These calculated values have been blurred a little, so none is exact

At the approximate DFT-HSE06 level, a pair made of sulfur replacing oxygen and interstitial oxygen in low quartz (silicon dioxide) shows a pairing energy (S_O× + O_i′′ ⇌ (S_O-O_i)′′, energy cost of separating the pair) of 1.11 eV.
According to approximate DFT-HSE06, a pair made of silicon replacing zirconium and tantalum replacing zirconium in monoclinic zirconium oxide (remark: some electrons of Si_Zr–Ta_Zr(-2) may be the host's own) has a (-/2-) double acceptor level above the valence band of 4.91 eV.
At the approximate DFT-HSE06 level, a pair made of carbon replacing oxygen and an oxygen vacancy defect in HZO (HfZrO4) in Pc (atomically ordered alloy) shows a pairing energy (C_O′′ + Vac_O× ⇌ (C_O-Vac_O)′′, energy cost of separating the pair) of 0.54 eV.
According to approximate DFT-HSE06, C on O's site next to C on O's site in monoclinic HfO2 in P21/c (remark: C_O–C_O(+4) has rearranged away from the named sites; a level of C_O–C_O may be missing) has a pairing energy (C_O• + C_O••• ⇌ (C_O-C_O)••••, energy cost of separating the pair) of 4.3 eV.
According to approximate DFT-HSE06, a pair made of arsenic replacing silicon and sulfur replacing carbon in 4H-silicon carbide has a pairing energy (As_Si• + S_C× ⇌ (As_Si-S_C)•, energy cost of separating the pair) of 1.28 eV.
At the approximate DFT-HSE06 level, a pair made of calcium replacing gallium and lithium replacing gallium in wurtzite gallium(III) nitride (remark: the host may rearrange around Ca_Ga–Li_Ga(+1); the host may rearrange around Ca_Ga–Li_Ga(0)) shows a (+/0) donor level above the valence band of 0.46 eV.